ML-DFT-r2SCAN gives a film of TaCa on a-Al₂O₃ (remark: a learned potential made the glass) a unrelaxed work of separation of 2.59 J/m².